# Properties predicted by machine learning for real and hypothetical materials (not first-principles results)

Formula	Symmetry	Case	Method	Remark	ε(+/0) − E_v [eV]
Al1 O4 V1	Cmcm	vanadium-on-aluminum antisite defect	ML-r2SCAN with HSE06 band edges	further charges may be stable	2.41
BaGaF5	P212121	O on F's site	ML-HSE	further charges may be stable	1.79
Ag4 Ge1 Te3	Cc	tellurium-site vacancy (V_Te)	ML-HSE	further charges may be stable	0.34
As1 B6 P5	C222	phosphorus-on-boron antisite defect (P_B)	ML-HSE	further charges may be stable	1.48
Ge3 N4	Fd-3m	nitrogen-on-germanium antisite defect (N_Ge)	ML-r2SCAN with HSE06 band edges	further charges may be stable	1.63
leiteite ZnAs2O4	-	substitutional chlorine on the oxygen site (Cl_O)	ML-HSE	further charges may be stable	3.24
Cl6 Er1 K2 Li1	Fm-3m	chlorine-site vacancy (V_Cl)	ML-DD-RSH-CAM	further charges may be stable; 4f levels left out	6.39
Ca2 N2 Zn1	I4/mmm	substitutional nickel on the calcium site (Ni_Ca)	ML-r2SCAN with HSE06 band edges	further charges may be stable	0.42